{"formula": "In0.6Si0.4O1.46N0.16 on 1L WS2", "xc": "ML-r2SCAN with hybrid band edges", "remark": "a learned potential made the glass; this method failed a lab check", "conduction band offset ΔEc (positive if lower in WS2) [eV]": -0.33}